Output of a DFT surrogate for real and hypothetical materials (not first-principles results)

According to ML-r2SCAN, LaPt2 deposited on InAlAs2(110) has an interface energy of 0.23 J/m².

According to ML-r2SCAN, FeCo2Si deposited on AlGaAs2(001) has an interface energy of 2.25 J/m².

At the ML-r2SCAN level, Ti3Au deposited on Si(001), with interfacial La shows an interface energy of -0.02 J/m².

According to ML-r2SCAN, PdH deposited on CdZnTe2(110) has an interface energy of 0.21 J/m².

According to ML-r2SCAN, Zr6FeAl2 deposited on SiGe(001) has an interface energy of -0.40 J/m².

According to ML-r2SCAN, Sc3RuC4 deposited on InGaP2(110) has an interface energy of -0.28 J/m².

According to ML-r2SCAN, ZrC deposited on BP(001) has an interface energy of 1.09 J/m².

At the ML-r2SCAN level, Mg3La on AlGaN2(000-1) shows an interface energy of -0.01 J/m².

At the ML-r2SCAN level, NbGa3 deposited on Si(001), with interfacial In shows an interface energy of 1.16 J/m².

According to ML-r2SCAN, PtTe2 deposited on Ge(111) has an interface energy of 0.40 J/m².

According to ML-r2SCAN, Ru2B3 deposited on InAlP2(001) has an interface energy of 1.14 J/m².

At the ML-r2SCAN level, V3Rh deposited on AlP(001) shows an interface energy of 0.91 J/m².

According to ML-r2SCAN, NbIr deposited on Ga2AsSb(110) has an interface energy of 0.83 J/m².

According to ML-r2SCAN, PtCoO2 deposited on BP(110) has an interface energy of -1.38 J/m².

At the ML-r2SCAN level, NbRh3 deposited on InGaP2(001) shows an interface energy of 0.00 J/m².

At the ML-r2SCAN level, PdSn deposited on InAs(001) shows an interface energy of 0.79 J/m².

According to ML-r2SCAN, ZrRu on β-Ga2O3(100) has an interface energy of -2.05 J/m².

At the ML-r2SCAN level, Cd deposited on AlGaN2(000-1) shows an interface energy of 1.67 J/m².

At the ML-r2SCAN level, ScRu deposited on Si(001), with interfacial Ga shows an interface energy of -0.54 J/m².

At the ML-r2SCAN level, TiCu2Al deposited on H-terminated diamond(001) shows an interface energy of 1.96 J/m².

According to ML-r2SCAN, NiSb2 deposited on InGaP2(001) has an interface energy of 0.76 J/m².

According to ML-r2SCAN, PtGe deposited on CdSe(10-10) has an interface energy of 0.87 J/m².

According to ML-r2SCAN, YAu deposited on Si(111) has an interface energy of 0.24 J/m².

At the ML-r2SCAN level, Ti3Ir deposited on AlN(0001) shows an interface energy of 1.48 J/m².